Surrogate-model predictions

| Formula | Space group | Case | Method | Ionization energy [eV] |
|---|---|---|---|---|
| triclinic C30H28S2(011) surface | P-1, No. 2 | - | ML-r2SCAN+rVV10 | 4.80 |
| 2H-NaTaS2(21-30) surface | - | - | ML-r2SCAN+rVV10 | 3.52 |
| cubic Fr2Te(111) surface | Fm-3m, No. 225 | - | ML-r2SCAN+rVV10 | 2.96 |
| monoclinic Ba7SrW8N16(111) surface | Cm, No. 8 | - | ML-r2SCAN+rVV10 | 2.28 |
| triclinic K4ZnO3(100) surface | P-1, No. 2 | - | ML-r2SCAN | 2.12 |
| tetragonal ZnMnSe2(102) surface | I-42d, No. 122 | - | ML-r2SCAN | 5.89 |
| Mn2VO4 | Pnma | (100) surface | ML-r2SCAN+U | 4.34 |
| orthorhombic Mg2MnWN4(230) surface | Pmn2_1, No. 31 | - | ML-r2SCAN | 3.87 |
| SnSi3C4 | Pmn21 | (010) surface | ML-r2SCAN+rVV10 | 5.29 |
| TlLaSe2 | R-3m | (10-11) surface | ML-r2SCAN+rVV10 | 4.81 |
| cubic HfIrSb(110) surface | F-43m, No. 216 | - | ML-r2SCAN | 4.10 |
| tetragonal U6Ge9N22(211) surface | P4/mbm, No. 127 | - | ML-r2SCAN | 4.22 |
| rhombohedral TlMg6AlSn8(BO3)16(10-11) surface | R-3, No. 148 | - | ML-r2SCAN+rVV10 | 6.62 |
| triclinic Cs6PtGa4S10(010) surface | P-1, No. 2 | - | ML-r2SCAN | 3.55 |
| LiLuS2 | R-3m | (0001) surface | ML-r2SCAN | 4.63 |
| monoclinic Se6O11F2(20-1) surface | C2, No. 5 | - | ML-r2SCAN | 7.45 |